Estimates, from a fitted model

# ML-estimated static dielectric constant ε_s; ML-estimated bulk modulus B [GPa]; ML-estimated melting point [K]; ML-estimated thermal conductivity [W/mK]; ML-estimated Debye temperature [K]
CaO₁₄Pr₂Ta₄: 36, 156, 2100, 1.6, 426
SAsF5: 5.9, 9.7, 290, 1.0, 181
Cl₃KSn: 12, 16.7, 530, 0.63, 168
Ge₂O₈Sr₂Ti: 21, 81, 1600, 1.8, 364
Pb₀.₂₄Mg₀.₇₆F₂: 10, 79, 1300, 2.4, 422
CrEuS₃: 17, 88, 1600, 2.0, 330
CaHN₃: 9, 45.7, 840, 3.9, 424
R3c BiLiO₆Zr₂: 52, 120, 1800, 2.1, 419
BiAsTeSe2: 140, 44.8, 800, 0.67, 183
Sr₀.₈Ba₁.₂PtScO₆: 18, 145, 2100, 3.0, 411
Sc0.52Al0.48N: 21, 180, 2400, 14, 784
BaMgO₆SSr: 11, 89, 1600, 2.1, 442
Ga₅La₃O₁₂: 15, 138, 1900, 4.6, 452
Cl₆NbTl: 11, 14.2, 600, 0.68, 153
AgAu₄F₁₃: 4.8, 26.9, 580, 1.1, 176
CoInO₃: 16, 204, 1800, 9, 467
Li₂Mo₂O₇: 9, 39.8, 890, 2.2, 354
LaO₆Sr₂Ta: 29, 130, 2600, 1.8, 383
LiH3(TiO3)2: 22, 66, 980, 1.9, 533
AgNb0.92Ta0.08ZnO4: 16, 120, 1300, 1.2, 318
Li₂MgO₈P₂Sr: 9, 88, 1500, 2.5, 581
Co₃Eu₃O₁₆P₄: 9, 79, 1400, 2.6, 398
BrCdI: 10, 18.6, 770, 0.8, 132
P2₁/m Pb₀.₅Sr₀.₅WO₃: 30, 155, 1700, 3.3, 360